These calculated values have been blurred a little, so none is exact

## wurtzite AlN, Si on Al's site next to a vacancy of N
approximate HSE06 results
defect-pair binding energy for Si_Al(+1) + v_N(+1) → Si_Al–v_N(+2): -0.86 eV

## cubic BAs, V_B vacancy beside Be at a B site
approximate HSE06 results
binding energy at E_F = the valence band's top: 0.55 eV

## beta-Ga2O3 (C2/m), Fe on Ga's site next to interstitial Li
approximate HSE06 results
stabilization energy of the pair in Fe_Ga(-1) + Li_i(+1) → Fe_Ga–Li_i(0): 1.05 eV

## zinc-blende BN, Be_B-Be_B pair
approximate HSE06 results
remark: a level of Be_B–Be_B(0) may be missing
neutral-state association energy: 1.2 eV

## wurtzite GaN (P63mc), Be_Ga-Li_i complex
approximate HSE06 results
binding energy (positive if they attract) (Be_Ga(-1) + Li_i(+1) → Be_Ga–Li_i(0)): 1.02 eV

## 3C-SiC, N in place of one C atom next to a N atom occupying a C site
approximate HSE06 results
complex binding energy, N_C(+1) + N_C(+1) → N_C–N_C(+2): -1.02 eV

## α-Al2O3, Zr on the Al sublattice paired with the Zr_Al substitutional defect at nearest-neighbour distance
approximate HSE06 results
reaction energy gain for Zr_Al(-1) + Zr_Al(0) → Zr_Al–Zr_Al(-1): 2.45 eV

## zinc-blende CdTe (F-43m), Ga on Cd's site next to a vacancy of Te
approximate HSE06 results
binding energy for Ga_Cd(+1) + v_Te(+2) → Ga_Cd–v_Te(+3): -1.04 eV

## InGaZnO4 (P2/m), tin in place of one indium atom next to a hydrogen interstitial, an ordered alloy
approximate HSE06 results
binding energy (positive if they attract) (Sn_In(+1) + H_i(+1) → Sn_In–H_i(+2)): -0.32 eV

## bulk 2H-WS2, C at a site normally held by S and a vacant W site side by side
approximate HSE06 results
pair binding energy at total charge -1: 1.41 eV

## diamond cubic Si (Fd-3m), interstitial Co atom and substitutional Ge on the Si site side by side
approximate HSE06 results
neutral-state association energy: -0.35 eV

## Hf0.5Zr0.5O2 in hafnia's polar orthorhombic form, with Hf and Zr in alternate (001) planes, zirconium vacancy beside a vacant oxygen site
approximate HSE06 results
remark: v_Zr can rearrange into a lower defect
binding energy (positive if they attract) (v_O(0) + v_Zr(-4) → v_O–v_Zr(-4)): 0.11 eV

## baddeleyite-type HfO2, first-neighbour pair formed by Ca substituting for Hf and a vacancy on the O sublattice
approximate HSE06 results
energy released by the reaction Ca_Hf(-2) + v_O(0) → Ca_Hf–v_O(-2): 0.18 eV

## bixbyite In2O3 (Ia-3), Zn at an In site paired with a Zn atom occupying an In site
approximate HSE06 results
binding energy at E_F = mid-gap: 1.07 eV

## hexagonal La2O3, complex of substitutional Zr on the La site and the H_i defect at nearest-neighbour separation
approximate HSE06 results
energy gain upon Zr_La(+1) + H_i(+1) → Zr_La–H_i(+2): 1.04 eV

## zinc-blende InP, nearest-neighbor pair of a H atom at an interstitial site and O at a P site
approximate HSE06 results
remark: O_P–H_i(0) has rearranged away from the named sites
fixed-charge binding energy (q = 0): 1.49 eV